Neural-network predictions for real and hypothetical materials (not simulated directly):

With ML-DFT (r2SCAN), we obtain for NiAuGe2 (space group Cc) a bulk modulus of 116 GPa.

With ML-DFT (r2SCAN), we obtain for orthorhombic Ba2SrZn2 (space group #65) a bulk modulus of 16.0 GPa.

Calculations on orthorhombic GaNiAs (space group #62) with ML-DFT (r2SCAN) yield a bulk modulus of 110 GPa.

With ML-r²SCAN+rVV10, we obtain for orthorhombic SrPd2S4 (space group #62) a bulk modulus of 69 GPa.

With ML-DFT (r2SCAN), we obtain for trigonal Ba3Mg2Zn10In10 (space group #164) a bulk modulus of 49.1 GPa.

Calculations on monoclinic LaVBi6O13 (space group #15) with ML-DFT (r2SCAN) yield a bulk modulus of 47.7 GPa.

Calculations on monoclinic La3Hf3As4PO22 (space group #13) with ML-r²SCAN+rVV10 yield a bulk modulus of 111 GPa.

With ML-r²SCAN+rVV10, we obtain for triclinic Cs2Rb5Ba2CuSO5 (space group #2) a bulk modulus of 23.9 GPa.